Approximate values: calculated results with some random noise added.

The approximate r²SCAN functional places the migration barrier in all three dimensions for Na_i diffusion in ordered zinc-blende SiGe (F-43m, #216, singly positive) at 0.61 eV.
The approximate r²SCAN number for the migration barrier in the (0 0 1) plane of Br_i diffusion in bulk 2H-tungsten diselenide (P6_3/mmc, #194, singly positive) is 0.75 eV.
In the approximate r²SCAN description of B migration by the interstitial mechanism in GeO2 (P3121, α-quartz, charge +3) (remark: r2SCAN's barrier changed by +0.32 eV from the smaller supercell to the larger, so it may not be converged in the cell's size), the migration energy (Em) parallel to [0 0 1] is about 0.83 eV.
If approximate HSE06 is used for Hf_i diffusion in zinc-blende indium phosphide (F-43m, #216, net charge +4), the resulting migration barrier in all three dimensions is 2.36 eV.
The migration barrier in all three dimensions that approximate r²SCAN assigns to N_i diffusion in rock-salt titanium carbide (Fm-3m, #225) is about 2.37 eV.
